At the ML-r²SCAN level, LaVO3 (Ama2) (at 300 K) shows a Wigner coherence term as a percentage of total κL of 7.6.
According to ML-r²SCAN, Rb2PtF6 (No. 164) (T = 300 K) has a Wigner coherence term as a percentage of total κL of 14.9.
According to ML-r²SCAN, ZnBSeTe (No. 24) (T = 300 K) has a Wigner coherence term as a percentage of total κL of 1.0.
According to ML-r²SCAN, BaPb4(PO4)6 (R-3) (at 300 K) has a Wigner coherence term as a percentage of total κL of 36.8.
According to ML-r2SCAN+rVV10, YScPd2Bi2 (No. 6) (T = 300 K) has a Wigner coherence term as a percentage of total κL of 2.0.
According to ML-r2SCAN+rVV10, Ba6Sr4Cd5S15 (No. 4) (T = 300 K) has a Wigner coherence term as a percentage of total κL of 20.0.
At the ML-r²SCAN level, cubic KY3F10 (T = 300 K) shows a Wigner coherence term as a percentage of total κL of 19.5.
At the ML-r2SCAN+U level, ScIrS4 (P2/c) (at 300 K) shows a Wigner coherence term as a percentage of total κL of 1.6.
At the ML-r2SCAN+rVV10 level, CdGe4TeSe5 (No. 4) (T = 300 K) shows a Wigner coherence term as a percentage of total κL of 8.5.
According to ML-r2SCAN+rVV10, MgIn2Se4 (I-4) (at 300 K) has a Wigner coherence term as a percentage of total κL of 1.4.
According to ML-r²SCAN, Cs4Na2CuSi2S8 (No. 136) (T = 300 K) has a Wigner coherence term as a percentage of total κL of 22.5.
According to ML-r²SCAN, PrGaO3 (C2/c) (at 300 K) has a Wigner coherence term as a percentage of total κL of 14.4.